Properties predicted by machine learning for materials that may not exist:

Compound  Space group  System  Functional  Remark  Ionization energy [eV]
TlO₂H(110) surface  Pmn2₁  -  ML-r²SCAN+rVV10  -  6.46
CaCs₄H₄S(310) surface  I4/m  -  ML-r²SCAN+rVV10  -  3.36
WRu₃Ba₁₂O₂₈(1-11) surface  P-1  -  ML-r2SCAN  -  4.43
Al₂Ru₃Ge₂Si(001) surface  P-4n2  -  ML-r2SCAN  -  4.53
ZrInTbS₅(11-1) surface  Cm  -  ML-r²SCAN+rVV10  4f levels left out  6.31
HfK₂Cs₂O₄(11-1) surface  C2/m  -  ML-r2SCAN  -  2.95
VFrO₃(21-31) surface  R-3  -  ML-r2SCAN  -  5.21
SrNb2O6  Pnma  (201) surface  ML-r2SCAN  -  6.03
ordered Zn₀.₂Cd₀.₈O(210) surface  I-4  -  ML-r2SCAN  -  5.74
CdLi₂SiS₄(121) surface  Pmn2₁  -  ML-r²SCAN+rVV10  -  6.20
ThGeO3  R-3  (0001) surface  ML-r²SCAN+rVV10  -  5.70
AsTeBr(211) surface  F-43m  -  ML-r²SCAN+rVV10  -  5.66
Sb₂Au₄As₅(110) surface  Pnna  -  ML-r2SCAN  -  4.98
Li2BaTiS4  I-42m  (100) surface  ML-r²SCAN+rVV10  -  6.54
NaBaAs  P4/nmm  (001) surface  ML-r2SCAN  -  2.30
Sb₂OSe₂(10-4) surface  P-1  -  ML-r²SCAN+D4  -  5.41
Pt₃K₂GeS₆(0001) surface  R-3m  -  ML-r²SCAN+rVV10  -  3.41
La10Se19  P42/n  (120) surface  ML-r²SCAN+rVV10  -  4.62
Mo₂Rb₃F₁₁(10-1) surface  P2₁/c  -  ML-r²SCAN+U  -  5.51
Tb₂EuS₄(112) surface  I-42d  -  ML-r2SCAN  4f levels left out  3.34
Be₄SrO₅(111) surface  Pnna  -  ML-r2SCAN  -  5.23
MgCd2TeSe2  I-4m2  (001) surface  ML-r²SCAN+rVV10  -  5.80
CdSiAs₂(010) surface  Pmc2₁  -  ML-r2SCAN  -  4.55
FeBO₄(10-2) surface  P2₁/c  -  ML-r2SCAN  -  7.58
Li3GaF6  C2/c  (11-1) surface  ML-r2SCAN  -  8.87
FeBe₄CuO₆(11-20) surface  P6₃/mmc  -  ML-PBEsol  -  4.61
ZnSb2O6  P-31m  (0001) surface  ML-r²SCAN+rVV10  -  8.07
AlSnCN  P3m1  (10-11) surface  ML-r2SCAN  -  4.88
PON(100) surface  Pbca  -  ML-r²SCAN+rVV10  -  8.88
Tl3Sc2US6  C2/m  (100) surface  ML-r2SCAN  -  2.90
Ta3In6Tc2O19  Pmmm  (114) surface  ML-r²SCAN+rVV10  -  5.07
germanane (GeH)  P-3m1  (0001) surface  ML-r²SCAN+rVV10  -  4.83